Formula & Space group & Case & Method & Formation energy [eV] \\
\hline
SnCu₂TeS₂ & Imm2 & neutral missing Cu atom, Cu-rich conditions & ML-r2SCAN meta-GGA & 0.40 \\
ZnFe₂B₂ & Cmmm & neutral missing Fe atom, Fe-rich conditions & ML-r2SCAN meta-GGA & 1.47 \\
CoRh & Pmma & neutral missing Rh atom, Rh-rich conditions & ML-r2SCAN meta-GGA & 1.72 \\
ZnSeO₄ & Pnna & neutral missing O atom, O-rich conditions & ML-r2SCAN meta-GGA & 1.12 \\
Ti4AuC2N & R-3m & neutral N vacancy, N-rich & ML-r2SCAN meta-GGA & 3.57 \\
VCu₃O₄ & C2/m & neutral missing O atom, O-rich conditions & ML-r2SCAN meta-GGA & 3.42 \\
Al₇Sr & Fm-3m & neutral missing Al atom, Al-rich conditions & ML-r2SCAN meta-GGA & 0.25 \\
VIrGe & F-43m & neutral V vacancy, V-rich & ML-r2SCAN meta-GGA & 3.43 \\
CdMg₄Se₅ & I-4 & neutral missing Se atom, Se-rich conditions & ML-r²SCAN+rVV10 & 3.76 \\
BaGa4Te7 & Pmn21 & neutral Te vacancy, Te-rich & ML-r2SCAN meta-GGA & 1.43 \\
GaAgSe₂ & Pbca & neutral missing Ag atom, Ag-rich conditions & ML-r²SCAN+rVV10 & 0.60 \\
HfTi5C4 & Cm & neutral C vacancy, C-rich & ML-r2SCAN meta-GGA & 2.45 \\
InRh₄Fe₃ & Im-3m & neutral missing Fe atom, Fe-rich conditions & ML-r2SCAN meta-GGA & 1.12 \\
Ni₃Co₂₀Mg₉ & C2/m & neutral missing Co atom, Co-rich conditions & ML-r2SCAN meta-GGA & 0.97 \\
ZrV2B6 & P6/mmm & neutral V vacancy, V-rich & ML-r2SCAN meta-GGA & 2.40 \\
PbS2 & P63mc & neutral S vacancy, S-rich & ML-HSE06+D3 & 0.70 \\